K4Cu3Br10 [I4/mmm]
functional: ML-r2SCAN+U
plasma frequency: 2.0 eV

amorphous Ba57Bi43 oxide
functional: ML-r2SCAN+rVV10
remark: a learned potential made the glass
mass density: 6.5 g/cc

K$_3$TlTh$_2$Se$_6$ [C2/m, no. 12]
functional: ML-r2SCAN+rVV10
estimated E$_{gap}$: 2.0 eV

Mg3BaSe4 [P-43m], Se on Ba's site, in the growth that favours it most
functional: ML-r2SCAN+rVV10 with HSE06 band edges
remark: further charges may be stable
defect formation energy at mid-gap: 1.4 eV

amorphous germanium aluminum oxynitride (Ge$_{0.85}$Al$_{0.15}$O$_{1.376}$N$_{0.366}$)
functional: ML-r2SCAN
remark: a learned potential made the glass
energy of formation per atom: -1.9 eV/atom

C6H4BO2Cl [Pc]
functional: ML-r2SCAN+rVV10
estimated E$_{gap}$: 3.4 eV

LuSBr(001) surface [P4/nmm, no. 129]
functional: ML-PBEsol
specific surface energy: 0.1 J m⁻²

amorphous ZrO$_2$–HfSc interface
functional: ML-r2SCAN
remark: a learned potential made the glass
work of adhesion W$_{ad}$ for rigid separation: 4.7 J m⁻²

Pd$_5$GaAu$_3$In(115) surface [P4/mmm, no. 123]
functional: an ML model of the study of adsorption in HSE06 (starting from r2SCAN's structures)
hybrid-DFT (HSE06) adsorption energy for *H: -0.5 eV

Ti3Sc [P63/mmc], (0001) surface
functional: ML-r2SCAN
specific surface energy: 1.9 J m⁻²

monolayer WS2 on Ti3C2Cl2
functional: ML-r2SCAN+rVV10
work of adhesion W$_{adh}$ for rigid separation: 0.3 J m⁻²

amorphous HfSiO$_4$–Cu interface
functional: ML-r2SCAN
remark: a learned potential made the glass; this method failed a lab check
gate electrode EWF: 4.3 eV